Estimated by a model fitted to DFT

1. BAs in F-43m, Zr_B bound to a nearest-neighbour B vacancy in charge state 0, zinc-blende: ML-estimated HSE06 migration barrier 4.14 eV